Approximate values: calculated results with some random noise added.

Within the approximate HSE06 approximation, the migration energy in the (0 0 1) plane for Zn interstitial migration in tetragonal tin monoxide (q=+2) takes the value about 0.29 eV.
Modelling F interstitial migration in 4H-silicon carbide (q=-1) with approximate HSE06, one finds that the migration energy in the (0 0 1) plane is about 2.87 eV.
Estimated migration energy in the (0 0 1) plane for Mn interstitial migration in hexagonal boron nitride (q=0, unpaired electrons: 3) (approximate r²SCAN): 0.05 eV.
Evaluating the 3D migration energy barrier E_m for Ta interstitial migration in zinc-blende gallium phosphide (q=0, unpaired electrons: 1) (remark: The search reached its limit of time before it had tried every likely hop, so a lower path is likelier than usual; If the spin changes on the way, to 3 unpaired electrons, the barrier in r2SCAN could be as low as 1.66 eV; If the spin changes on the way, to 3 unpaired electrons, the barrier in HSE06 could be as low as 1.70 eV) with approximate HSE06 gives about 1.94 eV.
The 3D migration energy barrier E_m for N interstitial migration in 3C-silicon carbide (q=0, unpaired electrons: 1), according to approximate r²SCAN, is 2.06 eV.
In the approximate r²SCAN description of H migration by the interstitial mechanism in Si3N4 (P63/m, β-phase, charge -1), the migration energy along [0 0 1] is about 0.7 eV.
With exchange and correlation described by approximate HSE06, the migration energy in the (0 0 1) plane for B interstitial migration in bulk 2H-tungsten diselenide (q=+1) is 1.2 eV.
